Neural-network predictions (not first-principles results):

AgGaSe₂(101) (I4̄2d) covered by CaZrO₃(100) (Pnma) / ML-r2SCAN+rVV10 (remark: this method failed a lab check) / work of separation 0.83 J/m²
TbNbO₄ in P2/c / ML-r²SCAN / formation energy -3.48 eV per atom
YNb₇Al₉Ni₂₉ in Fdd2 / ML-r²SCAN / formation energy -0.42 eV per atom
ScYO₃(0001) surface in P3̄m1 / an ML model of the study of adsorption in HSE06+D4 (starting from r2SCAN's structures) / adsorption energy of OH by HSE06+D4 2.04 eV